Source of all values: a machine-learned model estimating the named method's output, not calculations or measurements. Some random noise has been added.

According to ML-predicted r²SCAN, the segregation energy (final minus initial energy as the dopant leaves the semiconductor interior for the best interface site) for an interstitial ruthenium atom at the plane of contact between VGe2 (CrSi2 type) and Si(110) (remark: an idealized interface) equals -1.9 eV.
Checked the ML-predicted r²SCAN relaxed work of adhesion for Ag(001) deposited over hydrogen at 10.4 atoms per nm² on MoO2(100) (remark: not checked against measurements) and got 0.8 J m⁻².
System: the SV cluster in elemental silicon-I with the Ru_i defect attached; functional: ML-predicted HSE06; trapping energy (energy released when the neutral cluster binds one more neutral interstitial): about 3.7 eV.
Estimated interface segregation energy (referenced to the dopant inside the semiconductor, negative if the best interface site attracts it) for the aluminum interstitial at the boundary between Si(001) and a film of AuSn (relaxed from COD 1510301) (remark: an idealized interface) (ML-predicted r²SCAN): about -2.3 eV.
Method: ML-predicted HSE06; property: pairing energy for neutral pair from neutral constituents (positive means attraction); structure: a copper–zirconium defect pair (Cuᵢ–Zrᵢ) in sinoite (disilicon dinitride oxide); value: 1.27 eV.
In this work, the binding energy Eb (neutral defects, positive means attraction) for a pair made of a substitutional H dopant and a substitutional Co dopant in α-Ge at the ML-predicted HSE06 level is 0.63 eV.
